Surrogate-model predictions

ML-r2SCAN+rVV10 gives cubic HfN(100) on top of orthorhombic Y4C5(010) a work of separation of 2.47 J/m2. ML-r2SCAN+rVV10 gives P63cm YInO3(10-10) on Fm-3m PbSe(100) a work of separation of 1.26 J/m2. ML-r2SCAN+rVV10 gives Ba(110) on TaSi2(11−21) (C40 structure) (remark: this method has passed no lab check, and failed one on pairs that react) a work of separation of 1.85 J/m2. ML-r2SCAN+rVV10 predicts that Fd-3m HfW2(100) on R-3c LaCuO3(01-12) has a work of separation of 8.19 J/m2. ML-r2SCAN+rVV10 gives NaCl-type NdTe(100) on top of cubic TiN(100) a work of separation of 0.83 J/m2. ML-r2SCAN+rVV10 gives orthorhombic AuSn4(010) on top of NaCl-type LaBi(100) a work of separation of 0.99 J/m2. ML-r2SCAN+rVV10 gives Ba(110) on rock salt-type BaO(110) (remark: this method failed a lab check: a work of adhesion's change between two substrates) a work of separation of 0.87 J/m2. ML-r2SCAN+rVV10 gives tetragonal Ta2Si(101) on top of orthorhombic LaLuO3(001) (remark: this method failed a lab check: work of separation) a work of separation of 2.23 J/m2. ML-r2SCAN+rVV10 gives Pnma MoGe2(001) on F-43m CdTe(110) (remark: this method failed a lab check: work of separation) a work of separation of 1.53 J/m2. ML-r2SCAN+rVV10 predicts that tetragonal MnGa(001) on top of trigonal AgScSe2(10-12) (remark: this method failed a lab check: work of separation) has a work of separation of 1.82 J/m2. ML-r2SCAN+rVV10 predicts that cubic InAs(110) on top of rhombohedral KErTe2(10-14) has a work of separation of 0.49 J/m2. ML-r2SCAN+rVV10 predicts that trigonal SnS2(0001) on top of tetragonal CuBSe2(110) has a work of separation of 0.21 J/m2.